Surrogate-model predictions

Task: estimate the estimated r2SCAN+rVV10 result for Pbcn W2C(101) on P63/mmc Dy(0001).
Answer: work of separation 4.13 J/m²

Task: estimate the estimated r2SCAN+rVV10 result for P4/mmm TaRu(111) on P-6m2 NbN(10-10).
Answer: work of separation 3.85 J/m²

Task: estimate the estimated r2SCAN+rVV10 result for a film of cubic Ir(111) on tetragonal MnF2(110) (remark: this method failed a lab check: work of separation).
Answer: work of separation 0.74 J/m²

Q: What does estimated r2SCAN+rVV10 give for a film of cubic HgPo(110) on cubic LaZn(110)?
A: The work of separation is 2.14 J/m².

Task: estimate the estimated r2SCAN+rVV10 result for P42/mnm RuIn3(001) on Pnma Sr3GeO(010).
Answer: work of separation 1.56 J/m²

Q: What does estimated r2SCAN+rVV10 give for Pm-3n V3Sn(110) on Fm-3m NbN(100)?
A: The work of separation is 4.13 J/m².

Task: estimate the estimated r2SCAN+rVV10 result for V(110) bonded to TaC(110) (remark: this method has passed no lab check, and failed one on pairs that react).
Answer: work of separation 5.59 J/m²

Task: estimate the estimated r2SCAN+rVV10 result for a film of cubic Ag(110) on orthorhombic ZrGe(001).
Answer: work of separation 1.91 J/m²

Task: estimate the estimated r2SCAN+rVV10 result for Im-3m Ta(100) on Fd-3m SrPd2(111).
Answer: work of separation 2.62 J/m²

Task: estimate the estimated r2SCAN+rVV10 result for P-31m Ta2N(10-10) on P-3m1 SiTe2(10-10).
Answer: work of separation 2.5 J/m²

Task: estimate the estimated r2SCAN+rVV10 result for a film of hexagonal FeSn(0001) on hexagonal ZrB2(11-20).
Answer: work of separation 4.01 J/m²

Q: What does estimated r2SCAN+rVV10 give for a film of cubic ThSe(100) on cubic YZn(111)?
A: The work of separation is 1.56 J/m².

Task: estimate the estimated r2SCAN+rVV10 result for a film of cubic ScSe(100) on rhombohedral HgIn(10-14).
Answer: work of separation 0.99 J/m²

Q: What does estimated r2SCAN+rVV10 give for Pbam Ru5Si3(110) on P6222 NbSi2(10-10)?
A: The work of separation is 4.25 J/m².

Q: What does estimated r2SCAN+rVV10 give for a film of trigonal Mg4Nb2O9(0001) on orthorhombic InS(010)?
A: The work of separation is 0.47 J/m².

Task: estimate the estimated r2SCAN+rVV10 result for a film of orthorhombic PdSe2(001) on cubic Ag3PO4(100).
Answer: work of separation 0.77 J/m²